Predictions of a model fitted to DFT for known or invented materials (not simulated directly):

* NiAu<sub>3</sub>As<sub>8</sub> (P2/m, monoclinic): ML-r²SCAN bulk resistivity at room temperature 25 μΩ cm